compound  theory  remark  n-type Schottky barrier [eV]
dihafnium silicide contact on germanium(111)  ML-r²SCAN with HSE06 band edges  this method failed a lab check  0.55
NbIr₃ contact on aluminum nitride (0001)  ML-r²SCAN with HSE06 band edges  this method failed a lab check  3.37